Machine-learning estimates, not calculations

{"compound": "Nb2GaC (0001) deposited on Ni2B (110)", "method": "ML-estimated r²SCAN+rVV10", "work of separation W_sep [J/m2]": 5}
{"compound": "ScTe (10-13) deposited on Ru (10-10)", "method": "ML-estimated r²SCAN+rVV10", "work of separation W_sep [J/m2]": 3.7}
{"compound": "MgSb2O6 (001) deposited on ZrS3 (001)", "method": "ML-estimated r²SCAN+rVV10", "work of separation W_sep [J/m2]": 0.3}
{"compound": "P63/mmc Nb2GaC(0001) on P63/mmc SrCuAs(10-12)", "method": "ML-estimated r²SCAN+rVV10", "remark": "this method failed a lab check: work of separation", "work of separation W_sep [J/m2]": 2.6}